Estimates, from a fitted model

Columns: ML-estimated melting point [kelvin]; ML-estimated Debye temperature [kelvins]
FOP | 320 218
Ce3O5 | 2700 375
lanthanum sesquichloride | 1200 213
Gd26In9B8 | 1400 219
LaYb2 | 1100 123
Cl6K3La | 940 195
GaPtTi | 1700 294
Rh3SSb2Se | 1300 258
Cl9Rb3Sb2 | 810 167
orthorhombic Ag5As2 (Ibam) | 900 195
CoGeRh2 | 1500 326
I7ScSr2 | 920 123
Ni0.88Sr0.12O | 2000 555
Fe2CoSb | 1400 331
Ga6S7 | 1300 260
tetragonal H4Mg4Pd (I4/m) | 870 423
CoCl3 | 520 228
EuNi2Sb2 | 1500 213
AgSi | 950 306
As0.92Nb2.08 | 2200 375
TaNi0.76O1.24 | 2000 371
B3MnO11Y3 | 1700 596
F6Rb3Sm | 1300 222
BaGeO9Y4 | 2200 455
CFI | 360 130
HfIrSn | 2000 247
CCl12Hf6 | 1100 199
N0.99B0.01 | 81 93.1
Ba0.6Co0.4 | 710 103
O2PRb | 840 242
CClO | 280 196
Ru7Si | 2100 450